# ML estimates (not simulated directly)

According to ML-r2SCAN, Tc5NiAl2 (Amm2) has an energy of formation of -0.28 eV/atom.